Ca4Sn2O (P21/m) was studied in ML-r2SCAN, where its ħω_p equals 1.59 eV. Zn3Ga11Fe2Pd3Rh10Au3 (P4mm) was studied in ML-r2SCAN, where its ħω_p equals 3.52 eV. Within ML-r2SCAN, Zr2MoIn2 (Cccm) is found to have a ħω_p of 3.49 eV. Mn2Al2GaSi2Ni13 (P4/mmm) was studied in ML-r2SCAN, where its ħω_p equals 3.23 eV. Within ML-r2SCAN, VRh6Pt5 (Cmmm) is found to have a ħω_p of 5.33 eV. Within ML-r2SCAN, BaAl5 (Cmcm) is found to have a ħω_p of 4.09 eV. La3Pt4Ge2 (P-6) was studied in ML-r2SCAN, where its ħω_p equals 2.60 eV. Within ML-r2SCAN, ZrPtIrSi (Cmc21) is found to have a ħω_p of 2.88 eV. Ta7SiC3 (I422) was studied in ML-r2SCAN, where its ħω_p equals 3.04 eV. Within ML-r2SCAN, LaAuZn (Imm2) is found to have a ħω_p of 3.58 eV. BaZr5Ga3 (Cmcm) was studied in ML-r2SCAN, where its ħω_p equals 2.18 eV. Sr3Ag8TiTa3O13 (P-1) was studied in ML-r2SCAN+rVV10, from the Fermi surface, where its mean plasma frequency equals 3.13 eV. La4CoGe (P4/mcc) was studied in ML-r2SCAN, where its ħω_p equals 2.34 eV. Within ML-r2SCAN, ZrMo4Mn5 (P4/mmm) is found to have a ħω_p of 3.63 eV. LaAgAs (Immm) was studied in ML-r2SCAN, where its ħω_p equals 2.40 eV. Within ML-r2SCAN, YLaAl (Cmcm) is found to have a ħω_p of 2.95 eV. lanthanum diphosphide (P63/mmc) was studied in ML-r2SCAN, where its ħω_p equals 3.20 eV. Hf3Sb2N2 (P63/m) was studied in ML-r2SCAN, where its ħω_p equals 2.60 eV. Hf3WOs2N (Fd-3m) was studied in ML-r2SCAN, where its ħω_p equals 2.18 eV. Sr10La3In8Ga8 (P-1) was studied in ML-r2SCAN, where its ħω_p equals 1.65 eV. CaNiPtSi2 (I-4m2) was studied in ML-r2SCAN, where its Drude plasma frequency calculated with r2SCAN equals 5.12 eV. VZn (P1) was studied in ML-r2SCAN, where its ħω_p equals 2.51 eV. BiSn4PTe4 (Cm) was studied in ML-r2SCAN, from the Fermi surface, where its mean plasma frequency equals 0.93 eV. Within ML-r2SCAN, ThAu3 (P63/mmc) is found to have a ħω_p of 4.08 eV. Tb3NiSi2 (F222) was studied in ML-r2SCAN, where its ħω_p equals 1.78 eV. ZnPd6Ir5 (Cmmm) was studied in ML-r2SCAN, where its ħω_p equals 4.44 eV. MgPd6Pt5 (Cm) was studied in ML-r2SCAN, where its ħω_p equals 3.88 eV. PrRhSi2 (Cmcm) was studied in ML-r2SCAN, where its ħω_p equals 4.82 eV. Within ML-r2SCAN, Ga4AgIn2 (Cmmm) is found to have a ħω_p of 7.88 eV. Within ML-r2SCAN, Mg2Re4Si5 (P21/m) is found to have a ħω_p of 2.04 eV. Ni3PdSn4 (P21/m) was studied in ML-r2SCAN, where its ħω_p equals 5.30 eV. Within ML-r2SCAN, Cu10PdPt2Au4 (P4/nbm) is found to have a ħω_p of 5.96 eV.